Estimated by a model fitted to DFT

With ML-estimated HSE06, we obtain for iron substituting for hafnium adjacent to an oxygen vacancy in monoclinic HfO2 (P21/c, no. 14) an E_bind (isolated defects minus complex) for Fe_Hf^-1 + V_O^+2 → (Fe_Hf-V_O)^+1 of 1.02 eV.

Calculations on a substitutional carbon impurity adjacent to a substitutional cobalt impurity in Si with ML-HSE06 yield an E_bind (isolated defects minus complex) for C_Si^0 + Co_Si^+1 → (C_Si-Co_Si)^+1 of 0.37 eV.

Calculations on sodium substituting for aluminum adjacent to a cobalt interstitial defect in sapphire (Al2O3) with ML-predicted HSE06 yield an E_bind (isolated defects minus complex) for Fermi level at the conduction band minimum of -0.13 eV.

Calculations on calcium substituting for gallium adjacent to a gallium vacancy in monoclinic Ga2O3 with ML-estimated HSE06 yield an E_bind (isolated defects minus complex) for Ca_Ga^-1 + V_Ga^-2 → (Ca_Ga-V_Ga)^-3 of -0.2 eV.

With ML-HSE06, we obtain for a beryllium interstitial defect adjacent to the nitrogen self-interstitial in AlN an E_bind (isolated defects minus complex) for Fermi level at the conduction band minimum of 1.39 eV.

With ML-HSE06, we obtain for a beryllium interstitial defect adjacent to an iron interstitial defect in 4H-SiC an E_bind (isolated defects minus complex) for Fermi level at the valence band maximum of -1.05 eV.

Calculations on a substitutional tellurium impurity adjacent to the carbon self-interstitial in cubic diamond (C) with surrogate HSE06 yield an E_bind (isolated defects minus complex) for Te_C^0 + C_i^0 → (Te_C-C_i)^0 of 5.04 eV.

With ML-HSE06, we obtain for Al on Zr's site next to Ca on Zr's site in HfZrO4 (Pc) (an ordered alloy) an E_bind (isolated defects minus complex) for Al_Zr^-1 + Ca_Zr^0 → (Al_Zr-Ca_Zr)^-1 of 1.15 eV.

Calculations on fluorine substituting for oxygen adjacent to tellurium substituting for oxygen in MgO with ML-HSE06 yield an E_bind (isolated defects minus complex) for F_O^+1 + Te_O^0 + 2 e⁻ → (F_O-Te_O)^-1 of 0.49 eV.

With estimated HSE06, we obtain for a copper interstitial defect adjacent to a hydrogen interstitial defect in ZnO an E_bind (isolated defects minus complex) for Fermi level in the middle of the gap of -0.3 eV.

With ML-HSE06, we obtain for germanium substituting for gallium adjacent to a sodium interstitial defect in GaN an E_bind (isolated defects minus complex) for neutral defects of -0.36 eV.